The following values are all machine-learning estimates of the named functional's results, rather than calculations or measurements. Some random noise has been added.

Turning to Ir (001)/scheelite-type LiYF₄ (112) with S at 0.92 monolayer coverage between film and substrate (remark: not checked against measurements), the ML-estimated r2SCAN relaxed separation energy per unit area amounts to 0.2 J m⁻².
System: Mg on Si's site next to vanadium on Ge's site in zinc-blende SiGe (F-43m, an ordered alloy); functional: ML-estimated HSE06; binding energy (positive if they attract) (between neutral defects): 1.9 eV.
For the interface between Sb (0001) and MnP-type NiSi (011) containing a sheet density of 1.0e15 S atoms per cm² (remark: this method has passed no lab check, and failed one on pairs that react), the relaxed work of separation at the ML-estimated r2SCAN+rVV10 level of theory is 0.56 J m⁻².
We consider the Ta (bcc)/SiGe (110) interface with Al occupying one Si site (remark: an idealized interface), for which the ML-estimated r2SCAN interface segregation energy (referenced to the dopant inside the semiconductor, negative if the best interface site attracts it) is about -1.03 eV.
